Properties predicted by machine learning for real and hypothetical materials (not simulated directly).

Calculations on CuAu4 (space group C2/m, #12) with ML-r2SCAN meta-GGA yield a DOS at E_F with SOC of 0.277 per eV per atom.